Approximate values from a learned model for possibly hypothetical materials (not simulated directly):

Calculations on Rb3Tl3Au6I16 in P-1 with ML-HSE yield an estimated Eg of 2.02 eV. With ML-HSE, we obtain for ThCaK2Se4 in P2/m, no. 10 an estimated Eg of 2.83 eV. With ML-HSE, we obtain for YP5 in P21/m an estimated Eg of 0.62 eV. Calculations on BiCaSrSbO6 in P222, no. 16 with ML-HSE yield an estimated Eg of 3.29 eV. With ML-HSE, we obtain for RuTi2O in Cmcm, no. 63 an estimated Eg of 0.00 eV. Calculations on C4H2N4S4 in C2/c with ML-HSE06 with spin-orbit coupling yield an estimated Eg of 2.94 eV. Calculations on Sn5Te3Se2S5 in P63mc with ML-HSE yield an estimated Eg of 0.62 eV. With ML-GW (G₀W₀@r2SCAN), we obtain for Al35BN36 in P3m1, no. 156 an estimated Eg of 6.16 eV. With ML-HSE, we obtain for Bi2Se3O12 in P2_1/c, no. 14 an estimated Eg of 4.95 eV. With ML-HSE, we obtain for Ba3SbRh2O9 in P-3m1, no. 164 an estimated Eg of 0.00 eV. With an ML model of an optimally tuned hybrid with spin-orbit coupling, we obtain for CaAg2S2 in P-6m2 an estimated Eg of 2.07 eV. Calculations on Be4Ag3GeSb2P6 in P-1 with ML-HSE yield an estimated Eg of 0.24 eV. Calculations on TaTl2Cl6 in I4/mmm, no. 139 with ML-HSE yield an estimated Eg of 1.31 eV. Calculations on Bi3InAs2Se3S6 in Imma, no. 74 with ML-HSE yield an estimated Eg of 1.08 eV. Calculations on Lu8O11 in P-1, no. 2 with ML-HSE yield an estimated Eg of 1.74 eV. Calculations on C8H11NO2S in P-1, no. 2 with ML-HSE yield an estimated Eg of 4.62 eV.